{"formula": "TiCu6Ga6", "sg": "Immm, orthorhombic", "xc": "ML-r²SCAN", "plasma frequency [eV]": 4.58}
{"formula": "1L-PdSe2/tungsten disilicide (110) interface", "xc": "ML-r²SCAN+rVV10 with HSE06 band edges", "remark": "this method failed a lab check", "Ec − EF at the interface [eV]": 0.87}
{"formula": "Zr2Ta6O19", "sg": "P63/mcm", "xc": "ML-r²SCAN+rVV10", "effective mass (holes) [m0]": 3.7}
{"formula": "Ba3Be2O5", "sg": "P21/c, monoclinic", "xc": "ML-r²SCAN", "formation enthalpy [eV atom⁻¹]": -2.89}
{"formula": "Al0.5Ga0.5As0.5625P0.4375/In0.125Al0.25Ga0.625P heterostructure, pseudomorphic on GaAs(110)", "xc": "ML-HSE06 + SOC", "remark": "this method failed a lab check", "Ec(In0.125Al0.25Ga0.625P) - Ec(Al0.5Ga0.5As0.5625P0.4375) [eV]": -0.04}
{"formula": "Mg(BrO3)2·H2O", "sg": "C2/c, monoclinic", "xc": "ML-r²SCAN", "effective mass (holes) [m0]": 5.6}
{"formula": "Fr2PdS8O26(-111)", "sg": "P-1, triclinic", "case": "from the bulk band edges", "xc": "ML-HSE", "valence band maximum below the vacuum level [eV]": 8.50}
{"formula": "Ti5Sb2(11-1)", "sg": "C2/c, monoclinic", "xc": "ML-r²SCAN", "surface formation energy [J m-2]": 1.43}
{"formula": "amorphous B55Mo22Mg14Si9 oxide", "xc": "ML-r²SCAN+rVV10", "remark": "a learned potential made the glass", "energy of formation ΔEf [eV atom⁻¹]": -2.55}
{"formula": "melt-quenched amorphous Hf0.63Al0.27Si0.1O1.865", "xc": "ML-r²SCAN+rVV10", "remark": "a learned potential made the glass", "energy of formation ΔEf [eV atom⁻¹]": -3.53}
{"formula": "Rb3InI4Br2", "sg": "C2, monoclinic", "xc": "ML-r²SCAN+rVV10", "effective mass (holes) [m0]": 2.54}
{"formula": "VCr4Al", "sg": "F-43m, cubic", "xc": "ML-r²SCAN", "resistivity ρ at 300 K [μΩ-cm]": 20.9}
{"formula": "amorphous Si44Mg31N25 oxide", "xc": "ML-r²SCAN+rVV10", "remark": "a learned potential made the glass", "volumetric mass density [g/cm^3]": 2.86}
{"formula": "La3TiSb", "sg": "Pm-3m, cubic", "xc": "ML-r²SCAN+rVV10", "plasma frequency [eV]": 3.04}
{"formula": "β-Al0.25In0.5Ga1.25O3/β-Al0.75In0.5Ga0.75O3 on β-Al0.25Ga1.75O3(−201)", "xc": "an ML model of a dielectric-dependent hybrid + SOC", "remark": "this method failed a lab check", "Ev(β-Al0.25In0.5Ga1.25O3) - Ev(β-Al0.75In0.5Ga0.75O3) [eV]": 0.08}
{"formula": "Nb in Pt at 500 K", "xc": "ML-r²SCAN", "intergranular segregation free energy [eV]": -0.08}
{"formula": "Rh2In3Sb", "sg": "I-4m2, tetragonal", "xc": "ML-r²SCAN", "shear modulus [GPa]": 36.4}
{"formula": "melt-quenched amorphous silicon scandium lanthanum oxynitride (Sc/(Si+Sc+La) = 0.33, La/(Si+Sc+La) = 0.27, N/(N+O) = 0.3)", "xc": "ML-HSE", "remark": "a learned potential made the glass", "predicted bandgap with tail states [eV]": 4.11}
{"formula": "K2AmF6", "sg": "P-1", "xc": "ML-PBEsol+U", "static relative permittivity": 7.7}
{"formula": "HfMo2 on InGaP2(001)", "xc": "ML-r²SCAN", "interface energy [J m-2]": -0.12}
{"formula": "non-crystalline Al22.6Sn8.8Ga5.7In1.1O61.8", "xc": "ML-r²SCAN+rVV10", "remark": "a learned potential made the glass", "E-modulus [GPa]": 149}
{"formula": "melt-quenched amorphous Si0.65Al0.22Te0.13O1.89", "xc": "ML-r²SCAN+rVV10", "remark": "a learned potential made the glass", "volumetric mass density [g/cm^3]": 2.80}
{"formula": "RbAgMoO4", "sg": "Cc, monoclinic", "case": "Mg_Ag, in the growth that favours it most", "xc": "ML-r²SCAN with HSE06 band edges", "remark": "further charges may be stable", "formation energy with the Fermi level at midgap [eV]": 1.33}
{"formula": "Re(0001) on LaGaO3(100) (orthorhombic perovskite structure)", "xc": "ML-r²SCAN+rVV10 with HSE06 band edges", "Ec − EF at the interface [eV]": 1.90}